Predictions of a model fitted to DFT for real and hypothetical materials (not simulated directly).

CdSn2As (P-3m1, no. 164) / ML-r2SCAN+rVV10 / ε2 at 0.5 eV excluding the intraband (Drude) term 11.2
Y4PdPS2 (P2/m, no. 10) / ML-r²SCAN / ε2 at 0.5 eV excluding the intraband (Drude) term 47
Ca2GaAl3 (R3m, no. 160) / ML-r²SCAN / ε2 at 0.5 eV excluding the intraband (Drude) term 53
Y3AgAu2 (P4/mmm, no. 123) / ML-r²SCAN / ε2 at 0.5 eV excluding the intraband (Drude) term 74
Mn2Cd3Au (P3m1, no. 156) / ML-r²SCAN / ε2 at 0.5 eV excluding the intraband (Drude) term 87
Sc2Ir4PbO14 (P42/mnm, no. 136) / ML-r²SCAN / ε2 at 0.5 eV excluding the intraband (Drude) term 36.3
Hf6Pd5Ag (Immm) / ML-r²SCAN / ε2 at 0.5 eV excluding the intraband (Drude) term 94
TiZrCoIr (F-43m, no. 216) / ML-r²SCAN / ε2 at 0.5 eV excluding the intraband (Drude) term 54
Ca2Pr3Ga10NiPd4 (Cmm2, no. 35) / ML-r²SCAN / ε2 at 0.5 eV excluding the intraband (Drude) term 69
TiV2Al4 (I4/mmm) / ML-r²SCAN / ε2 at 0.5 eV excluding the intraband (Drude) term 46
Ca2AuZn (Amm2) / ML-r²SCAN / ε2 at 0.5 eV excluding the intraband (Drude) term 73
NbV6Ga9OsAu3 (Fm-3, no. 202) / ML-r²SCAN / ε2 at 0.5 eV excluding the intraband (Drude) term 58
Li2FeCuB8 (Amm2, no. 38) / ML-r²SCAN / ε2 at 0.5 eV excluding the intraband (Drude) term 19.1
CsPdBi (P21/m) / ML-r²SCAN / ε2 at 0.5 eV excluding the intraband (Drude) term 17.6
TmRhNi2 (Immm, no. 71) / ML-r²SCAN / ε2 at 0.5 eV excluding the intraband (Drude) term 71
Ni3Tl5 (Pm-3, no. 200) / ML-r²SCAN / ε2 at 0.5 eV excluding the intraband (Drude) term 101
Sr2CaGa3Sn4 (P-4m2, no. 115) / ML-r²SCAN / ε2 at 0.5 eV excluding the intraband (Drude) term 49
CaY4Al6Zn3Cu3 (P1, no. 1) / ML-r²SCAN / ε2 at 0.5 eV excluding the intraband (Drude) term 64
Ca2RhZn3 (R-3m) / ML-r²SCAN / ε2 at 0.5 eV excluding the intraband (Drude) term 65
Hf2CN (P4/mmm, no. 123) / ML-r²SCAN / ε2 at 0.5 eV excluding the intraband (Drude) term 17.1
YMgPd2In4 (Amm2, no. 38) / ML-r²SCAN / ε2 at 0.5 eV excluding the intraband (Drude) term 65
Y12Ir6In (Im-3, no. 204) / ML-r²SCAN / ε2 at 0.5 eV excluding the intraband (Drude) term 60
Ba2InAl7 (P-4m2, no. 115) / ML-r²SCAN / ε2 at 0.5 eV excluding the intraband (Drude) term 38.4
Sr2Mg4Si3Pd3Au12O6 (P21/m, no. 11) / ML-r²SCAN / ε2 at 0.5 eV excluding the intraband (Drude) term 33.5